ML-r2SCAN meta-GGA gives NbV4Ga3 intermetallic (space group Cmmm) a formation energy of -0.3 eV per atom.